Rough figures, taken from calculations and perturbed at random.

For the Eb (neutral pair from neutral constituents, energy cost of separating the pair) for the In–Li complex (In_Ge–Li_i) in germanium, the approximate HSE06 value is about 0.8 eV.
Result for the Ga–In complex (Ga_As–In_Ga) in gallium arsenide, approximate HSE06 level, Eb (neutral pair from neutral constituents, energy cost of separating the pair): about -0.08 eV.
Here the Eb (neutral pair from neutral constituents, energy cost of separating the pair) for Cl on O's site next to a vacancy of Cu in Cu2O (Pn-3m) (remark: the host may rearrange around v_Cu(0)) is given by approximate HSE06 as about 2.8 eV.
Modelling the Be–S complex (Be_Ga–S_N) in gallium nitride with approximate HSE06, one finds that the Eb (neutral pair from neutral constituents, energy cost of separating the pair) is about 3.59 eV.
According to approximate HSE06, the Eb (neutral pair from neutral constituents, energy cost of separating the pair) for Ca on Ga's site next to Li on Ga's site in wurtzite GaN (P63mc) (remark: the host may rearrange around Ca_Ga–Li_Ga(0)) equals 1.54 eV.
In the approximate HSE06 description of an arsenic–indium divacancy (Vac_As–Vac_In) in CuAu-type GaInAs2 (ordered alloy structure) (remark: v_In can rearrange into a lower defect), the Eb (neutral pair from neutral constituents, energy cost of separating the pair) is 2.09 eV.
Checked the approximate HSE06 Eb (neutral pair from neutral constituents, energy cost of separating the pair) for the F–Ge complex (F_O–Ge_Ga) in monoclinic gallium oxide and got about 0.2 eV.
In the approximate HSE06 description of the Be–Ge complex (Be_Ga–Ge_Ga) in gallium nitride, the Eb (neutral pair from neutral constituents, energy cost of separating the pair) is 3.37 eV.
System: the Al–F complex (Al_Ga–F_O) in IGZO (P2/m, ordered alloy structure); functional: approximate HSE06; Eb (neutral pair from neutral constituents, energy cost of separating the pair): -0.3 eV.
